Estimates from a network trained on simulations (not calculations).

1. bilayer NbFeTe$_{3}$: ML-r2SCAN+rVV10 (remark: this method failed a lab check) work of separation 0.34 J/m²
2. bilayer NbBiSe$_{5}$: ML-r2SCAN+rVV10 (remark: this method failed a lab check) work of separation 0.33 J/m²
3. bilayer NaGePO$_{3}$F(OH): ML-r2SCAN+rVV10 (remark: this method failed a lab check) work of separation 0.48 J/m²
4. bilayer WCu$_{2}$Se$_{4}$: ML-r2SCAN+rVV10 (remark: this method failed a lab check) work of separation 0.31 J/m²
5. AlSe bilayer (space group No. 194): ML-r2SCAN+rVV10 (remark: this method failed a lab check) work of separation 0.22 J/m²
6. bilayer KNbCl$_{6}$: ML-r2SCAN+rVV10 (remark: this method failed a lab check) work of separation 0.23 J/m²
7. bilayer Nb$_{2}$Te$_{6}$Cl: ML-r2SCAN+rVV10 (remark: this method failed a lab check) work of separation 0.32 J/m²
8. bilayer MnAs$_{2}$S$_{4}$: ML-r2SCAN+rVV10 (remark: this method failed a lab check) work of separation 0.30 J/m²